We used a machine-learned model to estimate what the named method would give for every value below; these are not calculations or measurements. Some random noise has been added.

Surrogate r2SCAN | HfO2(110) (polar orthorhombic hafnia structure) coated with Cd(0001), with 4.1 atoms of F per square nanometre at the boundary (remark: not checked against measurements) | relaxed work of separation | 1.4 J/m²
With the surrogate r2SCAN functional, the solute segregation energy (energy with the dopant at its preferred interface site less that with it in the semiconductor) for the Mg_Si substitutional defect at the boundary between SiGe(001) and a film of NiGe (remark: an idealized interface) works out to -1.3 eV.
Within surrogate HSE06, the complex binding energy (sum of the two neutral formation energies minus that of the neutral pair) for Zn on the La sublattice directly beside the Li_i defect in hexagonal La2O3 comes to about 5.2 eV.
Within surrogate r2SCAN+rVV10, the relaxed work of adhesion for an overlayer of Cu3Au(111) on rutile-type IrO2(110) with a sheet density of 7.5e14 O atoms per cm² at the buried interface (remark: this method has passed no lab check, and failed one on pairs that react) comes to 2.3 J/m².
Checked the surrogate r2SCAN bulk-to-interface transfer energy (dopant energy at the best interface site minus that in the semiconductor) for the Fe_i defect where WSi2 meets Ge(001) (remark: an idealized interface) and got about -3.47 eV.
For one Co atom in an interstitial position at the interface that Si(111) forms with WGe2 (remark: an idealized interface), we find the surrogate r2SCAN bulk-to-interface segregation energy to be -1.65 eV.
In this work, the interfacial segregation energy (energy at the preferred interface site, taking the semiconductor interior as zero) for an interface between Tm (hcp) and SiGe(110) containing an interstitial H atom (remark: an idealized interface) at the surrogate r2SCAN level is -2.18 eV.
Our surrogate HSE06 estimate of the pair binding energy for the nearest-neighbour pair of an interstitial Ag atom and Ru at an interstitial site in Al2O3 (R-3c) (remark: all defects neutral) is -0.3 eV.
The short answer is that the surrogate r2SCAN relaxed adhesion energy (work per area to split the interface, minimized over which surface keeps the impurity) for the Al(111)/MgB-ended MgB2(10-14) (aluminium diboride structure) interface with an amount of C equivalent to 1/4 ML (remark: not checked against measurements) is 1.9 J/m².
As for RuAl(110) bonded to β-YF3-type YF3(111) with H at a dose of 3.4e14 cm^-2 in between (remark: this method failed a lab check: a work of adhesion's change between two substrates), the relaxed separation work with surrogate r2SCAN+rVV10 comes out at 0.6 J/m2.
We consider Se occupying one Si site and a single Si vacancy side by side in SiGe, ordered as zinc blende (the real alloy is random), for which the surrogate HSE06 binding energy (drop in energy from two distant neutral defects to one neutral pair) is 2.02 eV.
Property: binding energy (neutral pair relative to its separate neutral parts, positive if bound); system: the nearest-neighbour pair of an extra Pd atom between lattice sites and an interstitial Pd atom in silicon; surrogate HSE06 value: about 1.14 eV.
Surrogate HSE06 | zinc-blende AlAs with S occupying one As site sitting right next to a single P atom replacing As | binding energy (separated minus paired, all defects neutral) | 0.8 eV
Surrogate HSE06 association energy (energy released on pairing, with all species neutral) for the vanadium-on-Al substitution and Zn at a site normally held by Al side by side in zinc-blende AlAs: about 1.7 eV.
Note on the Al3Sc(111)/molybdenum disilicide-type WSi2(001) interface with 4.9e14 B atoms per square centimetre (remark: not checked against measurements): impurity-modified work of separation with surrogate r2SCAN is 2.06 J/m2.
At the surrogate r2SCAN+rVV10 level, the interfacial work of separation (both surfaces relaxed, impurity retained by the one that binds it more strongly) for Tl(0001)/CrB-type NbB(111) with an amount of Mn equivalent to 3/4 ML between film and substrate (remark: this method has passed no lab check, and failed one on pairs that react) is 1.9 J/m².
